Surrogate-model predictions

estimated HSE06 gives interstitial Ni beside a Fe_Ga substitution in wurtzite GaN (remark: shallow levels aren't counted) a transition level above valence band (+1/0) of 1.84 eV.

ML-predicted HSE06 predicts that Fe occupying one Si site immediately neighbouring interstitial H in β-Si3N4 (P63/m) (remark: shallow levels aren't counted) has a 0/-1 level, VBM-referenced of 3 eV.

ML-estimated HSE06 gives fluorine at an oxygen site paired with a sodium interstitial in alpha-quartz SiO2 (P3221) (remark: shallow levels aren't counted) a position of the 0/-2 level above the VBM of 7.59 eV.

ML-predicted HSE06 gives the Na_Zr substitutional defect and one H atom in an interstitial position side by side in monoclinic ZrO2 (remark: shallow levels aren't counted) a E(+1/0) − E_VBM of 0.33 eV.

ML-HSE06 predicts that the 1NN complex of Nb on the Ti sublattice with the Mg-on-Ti substitution in anatase TiO2 (I41/amd) (remark: shallow levels aren't counted) has a +2/+1 ionization level above the VBM of 0.71 eV.

ML-predicted HSE06 predicts that the C_O-Cd_Hf pair in HfZrO4 (Pc) (an ordered alloy) (remark: shallow levels aren't counted) has a transition level above valence band (-2/-4) of 3.64 eV.

ML-estimated HSE06 predicts that the first-neighbour pair formed by one Ba atom in place of a host La atom and Ga at a site normally held by La in hexagonal La2O3 (remark: shallow levels aren't counted) has a (-1/-3) level measured from the valence band maximum of 4.5 eV.

surrogate HSE06 gives Ta at a site normally held by Ga and Si on the As sublattice side by side in zinc-blende GaAs (remark: shallow levels aren't counted) a transition level above valence band (+1/0) of 1 eV.

estimated HSE06 gives a Ca atom occupying a Hf site beside Ag replacing a Hf atom in monoclinic HfO2 (remark: shallow levels aren't counted) a location of ε(-1/-2) above the valence band edge of 1.58 eV.

estimated HSE06 predicts that a complex of Cl replacing an O atom and Si substituting for O in wurtzite ZnO (remark: shallow levels aren't counted) has a location of ε(+5/+3) above the valence band edge of 0.07 eV.

surrogate HSE06 gives interstitial H next to interstitial K in h-BN (P63/mmc) (remark: shallow levels aren't counted) a position of the +2/0 level above the VBM of 1.7 eV.

estimated HSE06 predicts that Be on Ga's site next to interstitial O in β-Ga2O3 (C2/m) (remark: shallow levels aren't counted) has a +2/+1 thermodynamic level (from VBM) of 0.53 eV.